Approximate values: calculated results with some random noise added.

Property: top of the highest hop in which the guest moves; system: W migration by the vacancy mechanism in ZrN (Fm-3m, rock-salt, on Zr's site, paired with a vacancy of Zr) (remark: The lowest form has the vacancy as far from the guest as the definition allows, so they may repel, and be kept together only by the definition); approximate DFT-r2SCAN value: about 3.51 eV.
According to approximate DFT-r2SCAN, the top of the highest hop in which the guest moves for Zr migration by the vacancy mechanism in Sc2O3 (Ia-3, bixbyite, on Sc's site, paired with a vacancy of Sc, charge -2) equals 3.09 eV.
Modelling the Hf–vacancy pair moving on the Ga sublattice in wurtzite GaN (P63mc, doubly negative) with approximate DFT-HSE06, one finds that the top of the highest hop in which the guest moves is 2.4 eV.
Within the approximate DFT-HSE06 approximation, the top of the highest hop in which the guest moves for Ge migration by the vacancy mechanism in SiC (F-43m, 3C, on Si's site, paired with a vacancy of Si, charge -1, unpaired electrons: 3) (remark: If the spin changes on the way, to 1 unpaired electrons, the barrier in r2SCAN could be as low as 3.52 eV; If the spin changes on the way, to 1 unpaired electrons, the barrier in HSE06 could be as low as 3.47 eV) takes the value about 2.90 eV.
What does approximate DFT-r2SCAN give for the top of the highest hop in which the guest moves of the Hf–vacancy pair moving on the Sn sublattice in rutile O2Sn (P42/mnm, net charge -4) (remark: r2SCAN's barrier changed by -0.36 eV from the smaller supercell to the larger, so it may not be converged in the cell's size)? about 2.52 eV.
The approximate DFT-r2SCAN functional places the top of the highest hop in which the guest moves for the Y–vacancy pair moving on the Ti sublattice in anatase O2Ti (I41/amd, net charge -5) (remark: The guest and the vacancy have formal charges of one sign, so they may repel, and be kept together only by the definition) at 1.8 eV.
The approximate DFT-r2SCAN top of the highest hop in which the guest moves for Sn migration by the vacancy mechanism in Ni (Fm-3m, fcc, on Ni's site, paired with a vacancy of Ni) is 0.7 eV.
With the approximate DFT-r2SCAN functional, the top of the highest hop in which the guest moves for the In–vacancy pair moving on the Al sublattice in corundum Al2O3 (R-3c, triply negative) works out to about 2.53 eV.
As for the Zr–vacancy pair moving on the Rh sublattice in fcc Rh (Fm-3m), the top of the highest hop in which the guest moves with approximate DFT-r2SCAN comes out at 0.76 eV.
The table lists the approximate DFT-r2SCAN top of the highest hop in which the guest moves for the Zr–vacancy pair moving on the Rh sublattice in fcc Rh (Fm-3m) as 0.79 eV.
We consider the Cl–vacancy pair moving on the O sublattice in corundum Al2O3 (R-3c, singly positive) (remark: At the highest saddle the closed shell isn't the lowest electronic state), for which the approximate DFT-HSE06 top of the highest hop in which the guest moves is about 4.4 eV.
